Approximate values: calculated results with some random noise added.

Turning to the tin dioxide (101)/beryllium silicon nitride (100) interface, the approximate r2SCAN+rVV10 with HSE06 band edges conduction band offset (film relative to the substrate) amounts to -4.4 eV.
For the aluminum arsenide (100)/neodymium metaborate (10-1) interface (remark: 4f levels left out), the conduction band offset (film relative to the substrate) expected from approximate r2SCAN+rVV10 with HSE06 band edges is -2.06 eV.
In the approximate r2SCAN+rVV10 with HSE06 band edges description of the AlInN2(010) [wurtzite (10-10)]/manganese(II) fluoride (110) interface, the conduction band offset (film relative to the substrate) is about -1.85 eV.
The conduction band offset (film relative to the substrate) obtained with approximate r2SCAN+rVV10 with HSE06 band edges for Pnma CaZrO3(100) on R3c BiFeO3(11-20) is 0.77 eV.
For the KPrS2(10-14)/rhodium(III) sulfide (100) interface (remark: 4f levels left out), we find the approximate r2SCAN+rVV10 with HSE06 band edges conduction band offset (film relative to the substrate) to be about 0.21 eV.
The approximate r2SCAN+rVV10 with HSE06 band edges number for the conduction band offset (film relative to the substrate) of the cobalt aluminate (110)/InGaP2(112) [zincblende (110)] interface is about 1.70 eV.
This section concerns Pn-3m SiC2N4(111) on P63/mmc Sc2O2S(0001), whose conduction band offset (film relative to the substrate) in approximate r2SCAN+rVV10 with HSE06 band edges is 1.42 eV.
Method: approximate r2SCAN+rVV10 with HSE06 band edges; property: conduction band offset (film relative to the substrate); structure: the manganese(II) fluoride (100)/rhombohedral alumina(01-12) interface; value: about -1.7 eV.
Note that the approximate r2SCAN+rVV10 with HSE06 band edges conduction band offset (film relative to the substrate) for the ScAlN2(010) [wurtzite (10-10)]/trigonal lanthanum oxide (0001) interface is about 0.5 eV.
The table lists the approximate r2SCAN+rVV10 with HSE06 band edges conduction band offset (film relative to the substrate) for the magnesium antimonide (0001)/Bi2TeO6(010) interface as about 0.26 eV.
The conduction band offset (film relative to the substrate) that approximate r2SCAN+rVV10 with HSE06 band edges assigns to Pnnm RuSb2(101) on Fm-3m PbS(100) is 0.6 eV.
At the approximate r2SCAN+rVV10 with HSE06 band edges level, the conduction band offset (film relative to the substrate) for the calcium cyanamide (01-12)/cadmium telluride (110) interface is 3.19 eV.
Note on the orthorhombic calcium stannate (010)/holmium nitride (100) interface (remark: 4f levels left out): conduction band offset (film relative to the substrate) with approximate r2SCAN+rVV10 with HSE06 band edges is 1.12 eV.
Q: What is the approximate r2SCAN+rVV10 with HSE06 band edges conduction band offset (film relative to the substrate) for the ZnO2H2(010)/RuGa2(010) interface? A: about 0.45 eV.
In approximate r2SCAN+rVV10 with HSE06 band edges, the conduction band offset (film relative to the substrate) associated with the Ba3Nb2O8(0001)/Bi2TeO6(110) interface is about 3.11 eV.
For the rubidium bromide (100)/calcium molybdate (001) interface, the conduction band offset (film relative to the substrate) expected from approximate r2SCAN+rVV10 with HSE06 band edges is about 1.1 eV.
